Approximate values from a learned model for possibly hypothetical materials (not simulated directly)

Compound & Method & Remark & Electron barrier from the first layer into the second [eV] \\
\hline
InAlAs (In content 81.25%)/InGaSb (In content 68.75%) heterojunction grown on InP(001) & ML-HSE06 with spin–orbit coupling & this method failed a lab check & 0.41 \\
GaSb/In0.3125Al0.3125Ga0.375Sb on InAs(001) & ML-HSE06 with spin–orbit coupling & this method failed a lab check & 0.19 \\
In$_{0.75}$Ga$_{0.25}$As$_{0.875}$Sb$_{0.125}$/In$_{0.5}$Al$_{0.125}$Ga$_{0.375}$As$_{0.6875}$Sb$_{0.3125}$ heterojunction grown on InP(110) & ML-HSE06 with spin–orbit coupling & this method failed a lab check & 0.34 \\
InGaAs (In content 12.5%)/Al$_{0.25}$Ga$_{0.75}$As$_{0.375}$P$_{0.625}$ heterojunction grown on GaAs(001) & ML-HSE06 with spin–orbit coupling & this method failed a lab check & 0.31 \\
CdMgTe (Cd content 50%)/In$_{0.1875}$Al$_{0.3125}$Ga$_{0.5}$Sb heterojunction grown on Zn$_{0.5625}$Cd$_{0.4375}$Te(110) & ML-HSE06 with spin–orbit coupling & this method failed a lab check & -0.44 \\
Al0.5Ga0.5Sb/InAs0.875Sb0.125 on AlAs0.625Sb0.375(001) & ML-HSE06 with spin–orbit coupling & this method failed a lab check & -1.02 \\
In$_{0.375}$Al$_{0.4375}$Ga$_{0.1875}$As$_{0.5625}$Sb$_{0.4375}$/InAlSb (In content 37.5%) heterojunction grown on Al$_{0.8125}$Ga$_{0.1875}$Sb(001) & ML-HSE06 with spin–orbit coupling & this method failed a lab check & 0.70 \\
GaAlAs (Ga content 81.25%)/In$_{0.6875}$Ga$_{0.3125}$As$_{0.6875}$Sb$_{0.3125}$ heterojunction grown on InP(001) & ML-HSE06 with spin–orbit coupling & this method failed a lab check & -0.35 \\
MgS$_{0.25}$Se$_{0.625}$Te$_{0.125}$/InP heterojunction grown on InP(001) & ML-HSE06 with spin–orbit coupling & this method failed a lab check & -0.79 \\
In$_{0.4375}$Al$_{0.5}$Ga$_{0.0625}$As/In$_{0.125}$Al$_{0.875}$As$_{0.6875}$P$_{0.3125}$ heterojunction grown on InP(001) & ML-HSE06 with spin–orbit coupling & this method failed a lab check & 0.06 \\
InGaAs (In content 12.5%)/Al$_{0.25}$Ga$_{0.75}$As$_{0.8125}$Sb$_{0.1875}$ heterojunction grown on GaAs(110) & ML-HSE06 with spin–orbit coupling & this method failed a lab check & 0.33 \\
In0.3125Ga0.6875As0.75Sb0.25/Al0.3125Ga0.6875Sb on AlAs0.125P0.875(001) & ML-HSE06 with spin–orbit coupling & this method failed a lab check & 0.03 \\
In0.875Ga0.125As/Al0.8125Ga0.1875As0.125Sb0.875 on GaSb(001) & ML-HSE06 with spin–orbit coupling & this method failed a lab check & 1.37 \\
InGaAs (In content 31.25%)/In$_{0.3125}$Al$_{0.3125}$Ga$_{0.375}$Sb heterojunction grown on InP(001) & ML-HSE06 with spin–orbit coupling & this method failed a lab check & 0.79 \\
In0.25Ga0.75As/InSb on InP(001) & ML-HSE06 with spin–orbit coupling & this method failed a lab check & 0.33 \\
CdSe/MgS$_{0.5}$Se$_{0.25}$Te$_{0.25}$ heterojunction grown on Zn$_{0.125}$Cd$_{0.875}$Se(001) & ML-HSE06 with spin–orbit coupling & this method failed a lab check & 1.39 \\
SiGe (Ge content 90.625%)/Si$_{0.15625}$Ge$_{0.75}$Sn$_{0.09375}$ heterojunction grown on Si(001) & ML-HSE06 with spin–orbit coupling & this method failed a lab check & -0.11 \\
In$_{0.125}$Al$_{0.375}$Ga$_{0.5}$N/GaN heterojunction grown on Mg$_{0.25}$Zn$_{0.75}$O(10$\bar{1}$0) & ML-HSE06 with spin–orbit coupling & this method failed a lab check & -0.06 \\
GaAsSb (Sb content 68.75%)/InGaP (In content 43.75%) heterojunction grown on InAs(001) & ML-HSE06 with spin–orbit coupling & this method failed a lab check & -0.05 \\
InAs/InGaP (In content 93.75%) heterojunction grown on In$_{0.625}$Al$_{0.375}$As(001) & ML-HSE06 with spin–orbit coupling & this method failed a lab check & 0.48 \\
AlAs0.9375P0.0625/Si0.03125Ge0.96875 on GaAs(110) & ML-HSE06 with spin–orbit coupling & this method failed a lab check & 0.01 \\
AlGaSb (Al content 6.25%)/Al$_{0.625}$Ga$_{0.375}$As$_{0.1875}$Sb$_{0.8125}$ heterojunction grown on Al$_{0.0625}$Ga$_{0.9375}$Sb(001) & ML-HSE06 with spin–orbit coupling & this method failed a lab check & 0.34 \\
GaAs/InAsP (P content 87.5%) heterojunction grown on InP(001) & ML-HSE06 with spin–orbit coupling & this method failed a lab check & 0.03 \\
AlGaAs (Al content 43.75%)/GaAsSb (Sb content 93.75%) heterojunction grown on Ge(110) & ML-HSE06 with spin–orbit coupling & this method failed a lab check & -0.31 \\
In0.8125Al0.1875P/GaAs0.4375P0.5625 on InP(110) & ML-HSE06 with spin–orbit coupling & this method failed a lab check & -0.26 \\
InAlAs (In content 75%)/Zn$_{0.625}$Mg$_{0.375}$Se$_{0.1875}$Te$_{0.8125}$ heterojunction grown on GaSb(001) & ML-HSE06 with spin–orbit coupling & this method failed a lab check & 1.12 \\
MgSTe (Te content 50%)/AlGaSb (Al content 6.25%) heterojunction grown on In$_{0.625}$Ga$_{0.375}$As(001) & ML-HSE06 with spin–orbit coupling & this method failed a lab check & -0.31 \\
InGaP (In content 50%)/Al$_{0.3125}$Ga$_{0.6875}$As$_{0.25}$P$_{0.75}$ heterojunction grown on GaP(110) & ML-HSE06 with spin–orbit coupling & this method failed a lab check & 0.16 \\
AlAsP (P content 6.25%)/InAsP (P content 50%) heterojunction grown on Ge(110) & ML-HSE06 with spin–orbit coupling & this method failed a lab check & -0.46 \\
In0.0625Al0.5625Ga0.375As/AlAs0.8125Sb0.1875 on InP(001) & ML-HSE06 with spin–orbit coupling & this method failed a lab check & -0.05 \\
Al0.0625Ga0.9375P0.1875Sb0.8125/In0.125Al0.875As0.125Sb0.875 on In0.75Al0.25As(001) & ML-HSE06 with spin–orbit coupling & this method failed a lab check & 0.26 \\
In$_{0.9375}$Al$_{0.0625}$As$_{0.875}$Sb$_{0.125}$/In$_{0.1875}$Al$_{0.6875}$Ga$_{0.125}$As$_{0.5625}$Sb$_{0.4375}$ heterojunction grown on InP(001) & ML-HSE06 with spin–orbit coupling & this method failed a lab check & 1.08 \\